At the ML-r2SCAN level, Ca2SnPF3 (R-3m) shows a hole effective mass mh* of 0.6 m_0.